Calculated results with some random noise added

Within approximate HSE06, Mn on Ga's site next to a vacancy of Ga in hexagonal GaN is found to have an association energy for Mn_Ga(+1) + v_Ga(+1) → Mn_Ga–v_Ga(+2) of 0.82 eV.
Within approximate HSE06, substitutional La on the Zr site and substitutional Sc on the Hf site side by side in Hf0.5Zr0.5O2 in hafnia's polar orthorhombic form, with Hf and Zr in alternate (001) planes (remark: the host may rearrange around La_Zr–Sc_Hf(+2); the host may rearrange around La_Zr(+1); the host may rearrange around Sc_Hf(+1)) is found to have a binding energy associated with La_Zr(+1) + Sc_Hf(+1) → La_Zr–Sc_Hf(+2) of 0.63 eV.
The nearest-neighbour configuration of B substituting for Si and the C_Si substitutional defect in 4H-SiC was studied in approximate HSE06, where its binding energy (positive if they attract) (B_Si(-1) + C_Si(0) → B_Si–C_Si(-1)) equals 0.01 eV.
Within approximate HSE06, a complex of S in place of one C atom and S substituting for C in C in Fd-3m is found to have a pair binding energy (S_C(0) + S_C(+1) → S_C–S_C(+1)) of 1.35 eV.
Within approximate HSE06, a N vacancy beside a B_Si substitution in Si2N2O in Cmc21 (remark: B_Si–v_N(+2) can rearrange into a lower defect; B_Si–v_N can rearrange into a lower defect) is found to have a +2/0 charge-state transition energy above the VBM of 0.79 eV.
A complex of the H_i defect and N on the O sublattice at nearest-neighbour separation in hexagonal GeO2 was studied in approximate HSE06, where its +2/+1 thermodynamic level below the CBM equals 5.29 eV.
Interstitial Ga diffusion in Y2O3 in Ia-3 (bixbyite, charge +3) was studied in approximate r2SCAN, where its rate-limiting migration barrier (in all three dimensions) equals 1.31 eV.
Within approximate HSE06, O substituting for F paired with Y substituting for Ca in fluorite CaF2 is found to have an energy gain upon O_F(0) + Y_Ca(+1) → O_F–Y_Ca(+1) of -0.16 eV.
Within approximate HSE06, La replacing a Hf atom beside In at a Hf site in monoclinic HfO2 (remark: the host may rearrange around In_Hf–La_Hf(0)) is found to have a transition level above valence band (0/-2) of 1.41 eV.
Gallium in place of one silicon atom beside a gold atom occupying a silicon site in diamond cubic Si in Fd-3m was studied in approximate HSE06, where its binding energy (positive if they attract) (Au_Si(+1) + Ga_Si(-1) → Au_Si–Ga_Si(0)) equals 0.47 eV.
Hf(i), q = +2 in monoclinic ZrO2 was studied in approximate HSE06, where its rate-limiting migration barrier (along [1 0 0]) equals 2.92 eV.
Within approximate HSE06, Li substituting for Al paired with a V_N vacancy in wurtzite AlN is found to have a stabilization energy of the pair in Li_Al(-2) + v_N(+1) → Li_Al–v_N(-1) of 2.22 eV.
An In vacancy beside N replacing an O atom in InGaZnO4 in P2/m (an ordered alloy) was studied in approximate HSE06 (remark: N_O–v_In(+2) may not be converged), where its +2/+1 ionization level above the VBM equals 2.11 eV.
Within approximate HSE06, Ca in place of one Al atom next to N at an O site in α-Al2O3 in R-3c (remark: Ca_Al–N_O(+5) may not be converged; N_O(+4) may not be converged) is found to have a binding energy (positive if they attract) (Fermi level at the valence band's top) of 2.12 eV.
Within approximate r2SCAN, interstitial Ni with charge +1 in In0.5Ga0.5As, with In and Ga in alternate (001) planes (the real alloy is mostly random) (unpaired electrons: 1) (remark: The search reached its limit of time before it had tried every likely hop, so a lower path is likelier than usual) is found to have a diffusion barrier (within the (0 0 1) plane) of 0.64 eV.
Within approximate HSE06, Sc at a Mg site beside Li replacing a Mg atom in MgO in Fm-3m is found to have a neutral-state association energy of 6.54 eV.